Crystal  Space group  Functional  Lattice contribution to the thermal conductivity at 300 K (directional average, single isotope per element, r2SCAN + BTE) [W/m·K]
Ca8ZrTi7Te3S21  C2  ML-r2SCAN+rVV10  1.3